Estimates for ideal, clean interfaces

* Fd-3m ZnAl2S4(111) on P-3m1 La2O2S(0001): ML-r²SCAN+rVV10 work of separation 1.3 J/m²
* tetragonal Pd4Se(100)/cubic Rb2Se(110) interface: ML-r²SCAN+rVV10 (remark: this method failed a lab check: work of separation) work of separation 1.2 J/m²
* CrB-type NiB(010)/monoclinic Pt3Si(11-1) interface: ML-r²SCAN+rVV10 work of separation 3 J/m²
* cubic LuMg(100)/orthorhombic Sb2S3(100) interface: ML-r²SCAN+rVV10 (remark: this method failed a lab check: work of separation) work of separation 4.3 J/m²
* cubic ZrN(100)/tetragonal SrGa4(101) interface: ML-r²SCAN+rVV10 work of separation 1.5 J/m²
* tetragonal RuIn3(101)/half-Heusler LiZnP(110) interface: ML-r²SCAN+rVV10 work of separation 1.2 J/m²
* orthorhombic Fe3Al2Si4(010)/perovskite YScO3(110) interface: ML-r²SCAN+rVV10 (remark: this method failed a lab check: work of separation) work of separation 1.9 J/m²
* B20 PdGa(100)/cubic NbC(100) interface: ML-r²SCAN+rVV10 work of separation 1.7 J/m²
* cubic CeO2(110)/rhombohedral TiNb3O6(10-11) interface: ML-r²SCAN+rVV10 work of separation 2.2 J/m²
* γ′-Cu3Al(100)/hexagonal SrAgP(0001) interface: ML-r²SCAN+rVV10 (remark: this method failed a lab check: work of separation) work of separation 1.6 J/m²
* fcc Au(110)/cubic Mg3NF3(100) interface: ML-r²SCAN+rVV10 (remark: this method failed a lab check: work of separation) work of separation 1.3 J/m²
* hexagonal NbN(10-12)/hexagonal Hf(10-11) interface: ML-r²SCAN+rVV10 work of separation 4.9 J/m²
* cubic RuAl(110)/SiO2(001) (P41212) interface: ML-r²SCAN+rVV10 (remark: this method failed a lab check: work of separation) work of separation 1.8 J/m²
* cubic BaMoO3(110)/cubic SrTiO3(110) interface: ML-r²SCAN+rVV10 (remark: this method failed a lab check: work of separation) work of separation 3.3 J/m²
* orthorhombic AgCu2PS4(110)/loellingite FeAs2(010) interface: ML-r²SCAN+rVV10 work of separation 0.6 J/m²
* I41/amd YSi2(101) on I4/mmm Y2BiO2(001): ML-r²SCAN+rVV10 work of separation 2.2 J/m²
* P4/nmm ZrS(001) on Immm K2PtS2(001): ML-r²SCAN+rVV10 (remark: this method failed a lab check: work of separation) work of separation 0.3 J/m²
* cubic AuZn(111)/cubic Ca(100) interface: ML-r²SCAN+rVV10 work of separation 2.6 J/m²
* rhombohedral Bi4Se3(0001)/cubic AcH2(111) interface: ML-r²SCAN+rVV10 work of separation 1.9 J/m²
* cubic YPt3(100)/tetragonal ZnGeAs2(100) interface: ML-r²SCAN+rVV10 (remark: this method failed a lab check: work of separation) work of separation 2.9 J/m²
* tetragonal TiAlN2(001) [rock salt (100)]/orthorhombic Cu3Sn(001) interface: ML-r²SCAN+rVV10 work of separation 1.6 J/m²
* fcc Cu(111)/cubic TmAu(100) interface: ML-r²SCAN+rVV10 work of separation 3 J/m²
* hexagonal BaAg5(11-21)/cubic SrTe(100) interface: ML-r²SCAN+rVV10 (remark: this method failed a lab check: work of separation) work of separation 0.6 J/m²
* monoclinic Gd3BiO3(100)/tetragonal BaHfN2(001) interface: ML-r²SCAN+rVV10 work of separation 1 J/m²